Surrogate-model predictions

Crystal	Symmetry	System	Functional	Result
4H-SiC	-	As_C-N_i pair	ML-HSE06	stabilization energy of the pair in As_C(+1) + N_i(-1) → As_C–N_i(0) 0.38 eV
α-Al2O3	R-3c	Be at an Al site next to C on the O site	ML-predicted HSE06	association energy for Be_Al(-1) + C_O(+6) → Be_Al–C_O(+5) 4.5 eV
low quartz (SiO2)	-	Mg at a site normally held by Si adjacent to an extra N atom between lattice sites	ML-estimated HSE06	reaction energy gain for Mg_Si(-1) + N_i(0) → Mg_Si–N_i(-1) 3.04 eV
CaF2	Fm-3m	Be interstitial paired with a C_i interstitial	ML-predicted HSE06	stabilization energy of the pair in Be_i(0) + C_i(-1) → Be_i–C_i(-1) 0.54 eV
β-Ga2O3	-	C_Ga substitutional defect directly beside N substituting for O	ML-HSE06	binding energy of the neutral pair 3.09 eV
monoclinic hafnia	-	vanadium interstitial neighboring silicon incorporated on the hafnium sublattice	ML-estimated hybrid DFT (HSE06)	E_bind (Si_Hf^- + vanadium_i^0 ⇌ (Si_Hf–vanadium_i)^-, positive = bound) 1.66 eV
β-Si3N4	-	Y occupying one Si site with a single Y atom replacing Si as its nearest neighbour	ML-HSE06	binding energy (positive if they attract) (between neutral defects) 0.46 eV
rock-salt MgO	-	Cu at an interstitial site next to the B-on-Mg substitution	ML-HSE06	binding energy for E_F pinned at the valence band's top 0.3 eV
argutite (GeO2)	-	nearest-neighbor pair of substitutional Sc on the Ge sublattice and a Ba_Ge substitution	estimated HSE06	complex binding energy for total charge 0 0.95 eV
hexagonal BN	-	C_B-Zr_B pair	estimated HSE06	binding energy (positive if they attract) (C_B(+1) + Zr_B(+1) → C_B–Zr_B(+2)) -0.36 eV
cubic AlAs	-	complex of one Hf atom in place of a host Al atom and a vacancy left by a missing As atom at nearest-neighbour separation	estimated HSE06	association energy for Hf_Al(+1) + v_As(0) → Hf_Al–v_As(+1) 0.86 eV
zinc-blende ZnTe	-	extra, interstitial hydrogen atom next to a potassium interstitial	ML-predicted HSE06	complex binding energy for total charge 0 0.63 eV
wurtzite AlN	-	Si on Al's site next to Zn on Al's site	ML-estimated HSE06	fixed-charge binding energy (q = +1) 0.16 eV
cubic Sc2O3	-	C_Sc-F_O complex	surrogate HSE06	reaction energy gain for C_Sc(+1) + F_O(+1) → C_Sc–F_O(+2) 0.65 eV
rutile SnO2	-	Sc_Sn substitutional defect as a nearest neighbour of the Mg_Sn substitutional defect	ML-predicted HSE06	charge-neutral pair binding energy 1.23 eV
cubic BAs	F-43m	first-neighbour pair formed by Ni at an interstitial site and Sn at a site normally held by B	ML-HSE06	binding energy (positive if they attract) (Sn_B(+1) + Ni_i(0) → Sn_B–Ni_i(+1)) -0.06 eV